Estimates, from a fitted model

Columns: ML-estimated hardness [gigapascals]; ML-estimated Debye temperature Θ_D [kelvin]
YAu4Ge2, 2.61 172
Ti0.63Co2.37, 4.96 408
Ta0.15Nb0.85O0.98, 13.3 498
Al2Se5, 1.49 217
NbSi3, 11.0 683
SrSi4O9, 10.0 633
RbBaSbS3, 1.13 174
Nb0.8Rh0.2, 4.01 331
AgHgBr2, 0.313 105
Rh0.36Pd0.64 (space group Fm-3m), 0.83 356
NiTaF, 7.4 318
Nd2S4O11, 3.18 299
YN6, 2.41 367
Hf0.95Ti0.05B12, 26.3 855
Nb2Pt2O7, 10.3 396
Na2Li11PO8 (space group Pmn21), 3.64 668